Estimated by a model fitted to DFT

At the ML-estimated HSE06 level, the Li_Hf-Sc_Hf pair in HfO2 [Pca21] shows a binding energy with pair and constituents neutral of 0.96 eV.